Machine-learning estimates, not calculations

[surrogate HSE06] 3C-SiC, B incorporated on the Si sublattice paired with Be incorporated on the Si sublattice: complex binding energy for Fermi energy at the valence band edge (isolated defects minus complex) = 0.62 eV
[ML-estimated HSE06] diamond cubic Si (Fd-3m), interstitial Be next to interstitial Fe: complex binding energy for Fermi energy at mid-gap (isolated defects minus complex) = 0.75 eV
[ML-predicted HSE06] alpha-Al₂O₃ (No. 167), Nb incorporated on the Al sublattice paired with an interstitial H atom: complex binding energy for Fermi energy at the conduction band edge (isolated defects minus complex) = 0.42 eV
[surrogate HSE06] monoclinic HfO₂, Ta incorporated on the Hf sublattice paired with an interstitial Cr atom: complex binding energy for Fermi level at the host's own trapped hole's level (isolated defects minus complex) = -0.69 eV
[ML-estimated HSE06] GaN, In incorporated on the Ga sublattice paired with Ta incorporated on the Ga sublattice: complex binding energy for neutral defects (isolated defects minus complex) = 0.1 eV
[ML-HSE06] C (No. 227), substitutional S impurity paired with a substitutional Ti impurity: complex binding energy for S_C²⁺ + Ti_C⁰ → (S_C-Ti_C)²⁺ (isolated defects minus complex) = 0.43 eV
[estimated HSE06] ZnO, As incorporated on the O sublattice paired with P incorporated on the Zn sublattice: complex binding energy for As_O⁰ + P_Zn³⁺ → (As_O-P_Zn)³⁺ (isolated defects minus complex) = 1.05 eV